Crystal & Symmetry & Case & Theory & Remark & Result \\
\hline
scandium titanium niobium germanide ScTiNb$_{4}$Ge$_{2}$ & P4/mmm & - & ML-DFT (r2SCAN) & - & volume 17.5 Å3/atom \\
Ba2MgAuO6 & Fm-3m & - & ML-DFT (r2SCAN) & - & density of states at the Fermi level with spin-orbit coupling 0.581 per eV per atom \\
film of cubic DyH$_{2}$(110) on ZrGa$_{3}$(110) (Pm$\bar{3}$m) & - & - & ML-r2SCAN+rVV10 & - & ΔΦ (DyH$_{2}$ relative to ZrGa$_{3}$) -2.28 eV \\
calcium magnesium bismuth antimonide Ca$_{2}$MgBiSb & Cmc2$_{1}$ & at 300 K & ML-r2SCAN+rVV10 & - & 100 × τ$_{4ph}$⁻¹/τ$_{total}$⁻¹ for heat-carrying modes 11.7 \\
Co$_{2}$O(AsO$_{4}$) & C2/c & - & ML-r2SCAN+U & - & spacing between the uppermost valence band and the next one of like spin 0.069 eV \\
FeGaSeS6 & P-31c & - & ML-r2SCAN+U & - & spin-orbit-corrected formation energy per atom -0.28 eV atom⁻¹ \\
Rb$_{4}$HoTaZnTe$_{7}$ & P$\bar{1}$ & - & ML-hybrid DFT (HSE06) & 4f levels left out & estimated smallest direct gap including spin–orbit coupling (SOC) 1.31 eV \\
cubic CaS(100) with a hexagonal MoN(10$\bar{1}$0) overlayer & - & - & ML-r2SCAN+rVV10 with HSE06 band edges & this method failed a lab check & hole injection barrier 2.34 eV \\
Ba$_{3}$RaLiAg$_{3}$F$_{16}$ & Pban & at 300 K & ML-DFT (r2SCAN) & - & lattice thermal conductivity of a polycrystal with 100 nm grains 0.83 W m⁻¹ K⁻¹ \\
film of hexagonal C(0001) on cubic GaAs(110) & - & - & ML-r2SCAN+rVV10 & - & interface dipole barrier -0.23 eV \\
TaSn2Sb & P42/mmc & - & ML-DFT (r2SCAN) & - & unscreened Drude plasma frequency ħω_p 2.82 eV \\
HfTiPtRh intermetallic & R3m & - & ML-DFT (r2SCAN) & - & spin-orbit-corrected formation energy per atom -0.91 eV atom⁻¹ \\
Ba3Sr9As8 & C2 & - & ML-r2SCAN+rVV10 & - & vibrational Helmholtz free energy at 50 K 18.9 meV per atom \\
Ca$_{6}$Np$_{3}$Ga$_{2}$Bi$_{3}$O$_{20}$ & P$\bar{1}$ & - & ML-r2SCAN shifted to the HSE06 gap & - & birefringence Δn at 589 nm 0.070 \\
Sr3Sc2In9 & Immm & - & ML-DFT (r2SCAN) & - & imaginary dielectric function ε$_{2}$ (interband only) at 5 eV 5.01 \\
Sr$_{7}$Sc(FeO$_{3}$)$_{6}$ & R$\bar{3}$ & - & ML-DFT (r2SCAN) & - & vibrational Helmholtz free energy at 100 K 53.2 meV per atom \\